Estimated by a model fitted to DFT

crystal	space group	system	method	remark	result
diamond-cubic Ge	Fd-3m, No. 227	complex of Na at a substitutional site and Bi at a substitutional site	ML-estimated HSE06 hybrid DFT	shallow levels aren't counted	charge-state transition level (-1/-2) referenced to the VBM 0.47 eV
zinc-blende AlAs	-	complex of F replacing As and B replacing Al	ML-predicted HSE06 hybrid DFT	-	binding energy E_b (> 0 is attractive) for (B_Al-F_As)⁻² formed from B_Al⁰ + F_As⁻² 0.44 eV
monoclinic ZrO2	-	As interstitial migration, q = +1	surrogate r2SCAN meta-GGA	-	migration barrier 2.72 eV
wurtzite GaN	P63mc, No. 186	complex of Fe replacing Ga and As replacing Ga	ML-HSE06 hybrid DFT	shallow levels aren't counted	charge-state transition level (0/-1) referenced to the VBM 2.91 eV
cubic Sc2O3	Ia-3, No. 206	complex of La replacing Sc and La replacing Sc	surrogate HSE06 hybrid DFT	shallow levels aren't counted	charge-state transition level (+1/0) under the CBM 5.19 eV
bixbyite In2O3	Ia-3	Ca on In's site next to interstitial N	ML-estimated HSE06 hybrid DFT	shallow levels aren't counted	charge-state transition level (+2/+1) referenced to the VBM 0.84 eV
polar orthorhombic HfO2	Pca21, No. 29	complex of interstitial Cr and an O-on-Hf antisite defect	ML-estimated HSE06 hybrid DFT	-	binding energy E_b (> 0 is attractive) for neutral defects 3.52 eV
zinc-blende InP	-	complex of interstitial Cu and B replacing In	ML-estimated HSE06 hybrid DFT	-	binding energy E_b (> 0 is attractive) for neutral defects 0.19 eV
beta-Ga2O3	C2/m, No. 12	complex of Sn replacing Ga and Mo replacing Ga	ML-estimated HSE06 hybrid DFT	-	binding energy E_b (> 0 is attractive) for neutral defects -0.03 eV
B1 MgO	-	complex of an O self-interstitial and Li replacing Mg	estimated HSE06 hybrid DFT	shallow levels aren't counted	charge-state transition level (-1/-3) referenced to the VBM 5.09 eV
α-Al2O3	-	complex of interstitial F and Be replacing Al	ML-predicted HSE06 hybrid DFT	-	binding energy E_b (> 0 is attractive) for (Be_Al-F_i)⁰ formed from Be_Al⁰ + F_i⁰ 1.38 eV
cubic GaAs	-	complex of Hf replacing Ga and C replacing Ga	ML-predicted HSE06 hybrid DFT	-	binding energy E_b (> 0 is attractive) for (C_Ga-Hf_Ga)⁺² formed from C_Ga⁺¹ + Hf_Ga⁺¹ -0.1 eV
rutile SnO2	-	complex of an O monovacancy and Sr replacing Sn	estimated HSE06 hybrid DFT	-	binding energy E_b (> 0 is attractive) for (Sr_Sn-V_O)⁰ formed from Sr_Sn⁻² + V_O⁺² 2.47 eV
hexagonal La2O3	P-3m1	F on O's site next to Re on La's site	ML-HSE06 hybrid DFT	-	binding energy E_b (> 0 is attractive) for (F_O-Re_La)⁻⁴ formed from F_O⁻¹ + Re_La⁻³ 0.6 eV
rutile TiO2	-	complex of interstitial Fe and Lu replacing Ti	ML-estimated HSE06 hybrid DFT	-	binding energy E_b (> 0 is attractive) for (Lu_Ti-Fe_i)⁻¹ formed from Lu_Ti⁻¹ + Fe_i⁰ 0.13 eV
wurtzite BeO	P63mc, No. 186	complex of Ti replacing Be and Mg replacing Be	estimated HSE06 hybrid DFT	shallow levels aren't counted	charge-state transition level (-2/-3) under the CBM 0.26 eV
wurtzite AlN	P63mc	Cd on Al's site next to interstitial H	ML-HSE06 hybrid DFT	-	binding energy E_b (> 0 is attractive) for neutral defects 4.38 eV
3C-SiC	F-43m, No. 216	complex of interstitial Cu and interstitial Cu	ML-estimated HSE06 hybrid DFT	-	binding energy E_b (> 0 is attractive) for (Cu_i-Cu_i)⁰ formed from Cu_i⁻¹ + Cu_i⁺¹ 1.15 eV
fcc Al	-	As–vacancy pair moving on the Al sublattice	ML-r2SCAN meta-GGA	-	migration barrier 0.83 eV
C	Fd-3m, No. 227	complex of Te at a substitutional site and As at a substitutional site	ML-HSE06 hybrid DFT	-	binding energy E_b (> 0 is attractive) for (As_C-Te_C)⁰ formed from As_C⁰ + Te_C⁰ 0.99 eV
HfZrO4	Pc	In on Zr's site next to La on Zr's site, an ordered alloy	ML-predicted HSE06 hybrid DFT	shallow levels aren't counted	charge-state transition level (0/-2) referenced to the VBM 1.21 eV
2H-MoS2	P63/mmc, No. 194	complex of Na replacing Mo and C replacing S	ML-predicted HSE06 hybrid DFT	-	binding energy E_b (> 0 is attractive) for neutral defects 1.91 eV
α-quartz GeO2	P3121, No. 152	complex of interstitial Cu and Fe replacing Ge	ML-HSE06 hybrid DFT	shallow levels aren't counted	charge-state transition level (+2/+1) referenced to the VBM 0.98 eV
diamond cubic Si	Fd-3m, No. 227	complex of a Si vacancy and Ag at a substitutional site	ML-HSE06 hybrid DFT	-	binding energy E_b (> 0 is attractive) for (Ag_Si-V_Si)⁻¹ formed from Ag_Si⁰ + V_Si⁻¹ 3.33 eV